# Learned estimates of DFT results for real and hypothetical materials (not first-principles results)

According to ML-r²SCAN+rVV10, Bi2S2Se (R-3m) has a mean linear thermal expansion at 300 K of 14.3 ppm/K.